| compound | space group | method | remark | top zone-centre optical mode [cm-1] |
|---|---|---|---|---|
| orthorhombic AlLuN2 | Pmc21 | ML-r2SCAN meta-GGA | without LO-TO splitting | 740 |
| tetragonal SnPdCa | P-4m2 | ML-r2SCAN meta-GGA | without LO-TO splitting | 192 |